* RaNi2O4·H2O [#12]: ML-r2SCAN meta-GGA electron effective mass 2.67 mₑ
* CdTi4Se8 [#166]: ML-r2SCAN meta-GGA predicted band gap 0.00 eV
* Sn3C(001) surface [#62]: an ML model of the study of adsorption in HSE06 (starting from r2SCAN's structures) adsorption energy E_ads of CO calculated with the HSE06 hybrid functional -0.15 eV
* YNiSb(100) (F-43m)/MoSe2(0001) (P6_3/mmc) junction: ML-r2SCAN+rVV10 (remark: this method failed a lab check) W_sep 0.86 J m-2
* Fe5RhIr2(10-1) surface [#12]: ML-r2SCAN meta-GGA surface energy per unit area 2.48 J m-2
* LaZn9Ga3 [C2/m]: ML-r2SCAN meta-GGA modulus of rigidity (G) 40.8 GPa
* amorphous SiO2/HfO2 with a mixed-oxide dipole layer (75% Al, 25% Ta): ML-r2SCAN meta-GGA (remark: a learned potential made the glass; this method failed a lab check; the HfO2 is largely crystalline) shift in threshold voltage 0.147 V
* Sc2LaCu5S6 [C2/m]: ML-r2SCAN meta-GGA (remark: without LO-TO splitting) highest-frequency Γ mode without LO–TO splitting 367 cm-1
* Ca in Pd at 400 K: ML-r2SCAN meta-GGA grain boundary segregation free energy -0.66 eV
* Sc2In3Te3As3O9(101) surface [#4], from the bulk band edges: ML-r2SCAN+rVV10 ionization energy 5.30 eV
* Bi2Ga4O9 [#55], substitutional N on the O site (N_O): ML-r2SCAN with HSE06 band edges (remark: further charges may be stable) trap level Et − Ev (−/0) 1.51 eV
* Rh2Sb/Si(100) metal-semiconductor junction, with segregated Al: ML-r2SCAN meta-GGA interfacial energy σ -0.71 J m-2
* Hf2Si(332) surface [#140]: ML-GGA-PBEsol workfunction 4.13 eV
* GaN channel with a Sm0.8Sc0.2O1.29N0.14 dielectric: ML-r2SCAN with hybrid band edges (remark: a learned potential made the glass; this method failed a lab check; 4f levels left out) conduction band discontinuity (insulator relative to the semiconductor) 1.24 eV
* RaLa2MnTeS5 [#2]: ML-rev-vdW-DF2 formation energy from the elements -1.67 eV/atom
* monolayer Bi2Te3 on Td-WTe2: ML-r2SCAN+rVV10 unrelaxed W_sep 0.25 J m-2